Estimates, from a fitted model

Columns: ML-estimated elastic constant C11 [GPa]; ML-estimated Young's modulus [GPa]; ML-estimated volume per atom [Å³ per atom]; ML-estimated formation enthalpy [eV/atom]
Ca4N 58 28 32 -0.54
Ni0.8Pd0.2 245 200 11.8 -0.03
YbGe 123 90 23 -0.81
SmTlCd2S4 81 59 24 -1.17
Nb0.8Mg0.2PbO3 152 120 13.6 -2.29
LaSb12V4 147 110 23 -0.31
Nb6.2Ni6.8 291 210 14.2 -0.23
VNiAu 239 190 13.7 -0.11
Pd3Si 245 170 14.0 -0.62
MgAl3 98 73 18.0 -0.04
C0.99B0.01 1035 1100 5.8 -0.02
hexagonal Eu5FeAl3 (P6_3/mcm) 58 48 28 -0.27
CaIn2Ge2 101 71 25 -0.34
Ga0.6Y0.4N 244 190 13.2 -1.14
NdHO2 167 100 12.2 -2.81
Zn3Si 125 90 15.9 0.01
SrMn3 76 70 21 0.04
KAu (potassium auride) 35.3 25 30 -0.26
HYO2 196 130 11.1 -2.92
hexagonal Al0.9Sb0.1 (P6_3/mmc) 111 80 18.1 -0.04
Cr0.86Ni5.14 266 240 11.1 0.00
Mn3Y2(SiO4)3 221 160 11.7 -3.10
CrGa2 133 120 14.8 -0.12
Ce0.54Sc0.46 44.5 44 30 -0.08
Sr9HfCo6W2O26 237 170 12.2 -2.53
Co0.18Ni0.82 276 230 10.9 -0.03
SmPF8 56 38 14.3 -3.44
RbH3Pt 35.6 27 15.4 -0.31
Sr2AsF 90 67 26 -2.37
LuNb8 213 90 19.0 -0.03
Ba3Eu2Cl10 56 37 29 -2.86
Na12CeRu4 (Im-3) 33.4 19 29 0.12